Values estimated by a neural network for possibly hypothetical materials:

[ML-r2SCAN+rVV10] Cu(111)–Si3N4(10−10) (β-silicon nitride type) interface (remark: this method failed a lab check): work of separation = 1.94 J/m²
[ML-r2SCAN meta-GGA] rhombohedral Bi3O2 [No. 167]: resistivity at 300 K = 89 μΩ cm
[ML-r2SCAN meta-GGA] hexagonal Hf9W4Fe(11-20) [No. 187]: surface energy = 2.16 J/m²
[ML-r2SCAN with HSE06 band edges] PdSn contact on CdS(10-10) (remark: this method failed a lab check): electron barrier = 0.36 eV
[ML-r2SCAN+rVV10] amorphous Mo60Ga30Zn10 oxide (remark: a learned potential made the glass): Young's modulus = 47.3 GPa
[ML-r2SCAN meta-GGA] monoclinic La2As2O7F2 [No. 12], at 300 kelvin: isotopically pure lattice thermal conductivity = 2.42 W/(m K)
[ML-r2SCAN meta-GGA] TiRuAl2 [F-43m]: hole mass = 0.71 m_e
[ML-r2SCAN+rVV10 with HSE06 band edges] Mg3CdTe4 [P-4m2], Li on Mg's site, in the growth that favours it most (remark: further charges may be stable): formation energy with Fermi level in mid gap = 0.18 eV